Rough figures, taken from calculations and perturbed at random

According to approximate HSE06, Ta on the W site next to a W vacancy in bulk 2H-WSe2 (remark: Ta_W–v_W(-3) may not be converged) has a binding energy (attraction positive) for Ta_W(-1) + v_W(-2) → Ta_W–v_W(-3) of -0.42 eV.

At the approximate HSE06 level, the nearest-neighbour configuration of Y substituting for Al and a single C atom replacing Al in alpha-Al2O3 shows a binding energy (positive if they attract) (C_Al(+1) + Y_Al(0) → C_Al–Y_Al(+1)) of 0.53 eV.

At the approximate HSE06 level, the Au_Si-N_Si complex in Si-I (remark: at or just beyond a band edge in HSE06) shows a transition level for -1/-2 relative to the VBM of 0.91 eV.

At the approximate r2SCAN level, Mn substituting Rh and migrating via a Rh vacancy in Rh (fcc) shows a migration energy (in all three dimensions) of 1.72 eV.